Surrogate-model predictions

Q: What does surrogate HSE06 give for substitutional beryllium on the germanium sublattice next to a chromium interstitial in rutile GeO2?
A: The binding energy with pair and constituents neutral is 6.76 eV.

Task: estimate the ML-estimated HSE06 result for an I_O substitution next to tungsten on the hafnium site in monoclinic HfO2.
Answer: energy lowering upon pairing, I_O(+3) + W_Hf(+2) → I_O–W_Hf(+5) -0.97 eV

Q: What does ML-HSE06 give for a nearest-neighbor pair of a Fe atom at an interstitial site and Mg replacing a Ga atom in wurtzite GaN?
A: The binding energy (attraction positive) for Mg_Ga(-1) + Fe_i(+2) → Mg_Ga–Fe_i(+1) is 1.46 eV.

Q: What does ML-HSE06 give for Al on the C sublattice in the first coordination shell of Re at a site normally held by C in diamond?
A: The pair binding energy (Al_C(-1) + Re_C(0) → Al_C–Re_C(-1)) is 0.23 eV.

Q: What does surrogate HSE06 give for the B_Si-Mg_C pair in 4H-SiC in P63mc?
A: The neutral complex dissociation energy is 3.02 eV.

Q: What does surrogate HSE06 give for the 1NN complex of one Co atom in an interstitial position with B occupying one Ga site in zinc-blende GaAs?
A: The binding energy (positive if they attract) (Fermi level at mid-gap) is 0.07 eV.

Task: estimate the surrogate HSE06 result for the Au_Si-Sn_Si complex in silicon.
Answer: charge-conserving binding energy for Au_Si(-1) + Sn_Si(0) → Au_Si–Sn_Si(-1) 0.23 eV

Task: estimate the estimated HSE06 result for Fe replacing a Si atom beside Al replacing a Si atom in orthorhombic Si2N2O.
Answer: binding energy at E_F = mid-gap -0.65 eV

Task: estimate the ML-estimated HSE06 result for the 1NN complex of the Mo-on-Ga substitution with Nb substituting for Ga in monoclinic Ga2O3.
Answer: binding energy (positive if they attract) (Fermi level at the conduction band's bottom) 0.15 eV

Q: What does surrogate HSE06 give for the 1NN complex of one In atom in place of a host Hf atom with Mg substituting for Hf in Hf0.5Zr0.5O2 in hafnia's polar orthorhombic form, with Hf and Zr in alternate (001) planes?
A: The charge-conserving binding energy for In_Hf(0) + Mg_Hf(+1) → In_Hf–Mg_Hf(+1) is 0.96 eV.

Q: What does surrogate HSE06 give for a F_O substitution next to substitutional selenium on the oxygen sublattice in anatase TiO2?
A: The binding energy of the complex formed via F_O(+1) + Se_O(+2) → F_O–Se_O(+3) is -0.01 eV.

Q: What does ML-estimated HSE06 give for the C_i-Cu_i complex in bulk 2H-WSe2?
A: The binding energy (positive if they attract) (between neutral defects) is 1.01 eV.

Task: estimate the estimated HSE06 result for Ag at a site normally held by Zr adjacent to W at a site normally held by Zr in monoclinic ZrO2.
Answer: binding energy of the complex formed via Ag_Zr(-3) + W_Zr(+1) → Ag_Zr–W_Zr(-2) 0.89 eV

Task: estimate the ML-HSE06 hybrid DFT result for a pair made of interstitial vanadium and interstitial copper in alpha-Al2O3 in R-3c, No. 167.
Answer: E_bind for (Cu(i)–vanadium(i))⁺⁴ from Cu(i)⁺² + vanadium(i)⁺² (positive means attraction) -0.97 eV

Q: What does ML-estimated HSE06 give for the Ba_Al-P_Al pair in wurtzite AlN?
A: The binding energy (positive if they attract) (Fermi level at the conduction band's bottom) is 0.04 eV.

Q: What does ML-HSE06 give for Sc at an In site paired with a H atom at an interstitial site in ZB InP?
A: The binding energy of the neutral pair is 0.22 eV.

Task: estimate the estimated HSE06 result for a complex of an Ag atom occupying a Si site and Mg at a Si site in α-quartz SiO2 in P3221.
Answer: binding energy (positive if they attract) (Ag_Si(-3) + Mg_Si(-2) → Ag_Si–Mg_Si(-5)) -2.84 eV

Task: estimate the ML-predicted HSE06 result for a complex of a B_Zn substitution and Se on the Zn site in zinc-blende ZnSe.
Answer: neutral-state association energy 1.06 eV

Q: What does ML-HSE06 give for an aluminum atom occupying a zinc site paired with substitutional magnesium on the gallium sublattice in crystalline InGaZnO4, with Ga and Zn ordered in rows?
A: The binding energy (positive if they attract) (Al_Zn(+1) + Mg_Ga(0) → Al_Zn–Mg_Ga(+1)) is 0.07 eV.

Q: What does surrogate HSE06 give for Ag on Zn's site next to Nb on Zn's site in zinc-blende ZnS in F-43m?
A: The Fermi-level-dependent binding energy at the conduction band's bottom is -0.19 eV.

Q: What does ML-predicted HSE06 give for the nearest-neighbour configuration of one Al atom in place of a host Ge atom and the Cr_i defect in germanium?
A: The defect-pair binding energy for Al_Ge(-1) + Cr_i(+1) → Al_Ge–Cr_i(0) is 0.58 eV.

Q: What does ML-predicted HSE06 give for a single N interstitial as a nearest neighbour of B at a site normally held by Ge in SiGe, ordered as zinc blende (the real alloy is random)?
A: The E_B (neutral) is 1.23 eV.

Q: What does ML-predicted HSE06 give for a single Ti atom replacing B in the first coordination shell of the O_i defect in h-BN in P63/mmc?
A: The neutral-state association energy is 2.05 eV.

Q: What does ML-predicted HSE06 give for C on In's site next to a vacancy of In in bixbyite In2O3?
A: The binding energy (positive if they attract) (C_In(+1) + v_In(+2) → C_In–v_In(+3)) is 1.07 eV.

Q: What does surrogate HSE06 give for a nearest-neighbor pair of a Cl atom at an interstitial site and a missing As atom in zinc-blende AlAs?
A: The complex binding energy for total charge -1 is 1.92 eV.